Surrogate-model predictions for possibly hypothetical materials.

Calculations on Mg at the La position in La₂S₃ in C2/m (growth conditions giving the lowest defect formation energy) with ML-r2SCAN with HSE06 band edges (remark: further charges may be stable) yield a formation energy with Fermi level in mid gap of 1.0 eV.

With an ML model of the study of a defect (r2SCAN, against HSE06's band edges, with one trapped carrier's self-interaction removed), we obtain for Mo at the Ti position in Cu₂TiO₅ in Pnnm (remark: further charges may be stable) a defect's formation energy in mid-gap, under the growth that favours it of 0.1 eV.